Ba3CaNi2W2O12 in P1 / ML-r2SCAN+U and HSE06 / maximum thickness-mode electromechanical coupling coefficient k_t²: 0.24 %